Within ML-r2SCAN+rVV10, a-Zr$_{0.72}$Hf$_{0.28}$O$_{1.106}$N$_{0.596}$ (remark: a learned potential made the glass) is found to have a formation energy of -2.94 eV/atom.
Within ML-DFT (r2SCAN), amorphous Ga$_{58}$Pt$_{27}$Ir$_{15}$ alloy (remark: a learned potential made the glass) is found to have a formation energy of -0.43 eV/atom.
amorphous Ta81Hf12Mg7 oxide was studied in ML-r2SCAN+rVV10 (remark: a learned potential made the glass), where its formation energy equals -3.11 eV/atom.
Within ML-r2SCAN+rVV10, a-Y$_{63}$H$_{37}$ (ρ = 1.718 g/cm³) (remark: a learned potential made the glass) is found to have a formation energy of -0.47 eV/atom.
amorphous Hf25H75 at 1.439 g/cm³ was studied in ML-r2SCAN+rVV10 (remark: a learned potential made the glass), where its formation energy equals -0.68 eV/atom.
Within ML-r2SCAN+rVV10, a-(Ta$_{2}$O$_{5}$)$_{0.351}$(TiO$_{2}$)$_{0.297}$(BaO)$_{0.176}$(GeO$_{2}$)$_{0.176}$ (remark: a learned potential made the glass) is found to have a formation energy of -2.99 eV/atom.
Within ML-r2SCAN+rVV10, amorphous Ti59Nb26La9Zn6 oxide (remark: a learned potential made the glass) is found to have a formation energy of -3.17 eV/atom.
Within ML-r2SCAN+rVV10, a-Si$_{0.77}$Ta$_{0.23}$O$_{1.618}$N$_{0.331}$ (remark: a learned potential made the glass) is found to have a formation energy of -2.58 eV/atom.
a-Ti$_{33}$In$_{8}$Te$_{59}$ was studied in ML-r2SCAN+rVV10 (remark: a learned potential made the glass), where its formation energy equals -0.44 eV/atom.
a-Si$_{0.61}$Al$_{0.39}$O$_{0.739}$N$_{0.71}$ was studied in ML-r2SCAN+rVV10 (remark: a learned potential made the glass), where its formation energy equals -2.05 eV/atom.
Within ML-r2SCAN+rVV10, amorphous C45H29S26 at 2.065 g/cm³ (remark: a learned potential made the glass) is found to have a formation energy of 0.16 eV/atom.
a-(SnO$_{2}$)$_{0.542}$(In$_{2}$O$_{3}$)$_{0.205}$(MgO)$_{0.253}$ was studied in ML-r2SCAN+rVV10 (remark: a learned potential made the glass), where its formation energy equals -1.96 eV/atom.
a-Zr$_{38}$Cu$_{33}$N$_{29}$ was studied in ML-DFT (r2SCAN) (remark: a learned potential made the glass), where its formation energy equals -0.87 eV/atom.
Within ML-r2SCAN+rVV10, amorphous Zn67Sn27Zr6 oxide (remark: a learned potential made the glass) is found to have a formation energy of -1.78 eV/atom.
Within ML-r2SCAN+rVV10, a-Si$_{57}$C$_{43}$ (at.%, ρ = 2.176 g/cm³) (remark: a learned potential made the glass) is found to have a formation energy of 0.38 eV/atom.
a-(Al$_{2}$O$_{3}$)$_{0.438}$(SiO$_{2}$)$_{0.462}$(P$_{2}$O$_{5}$)$_{0.1}$ was studied in ML-r2SCAN+rVV10 (remark: a learned potential made the glass), where its formation energy equals -3.00 eV/atom.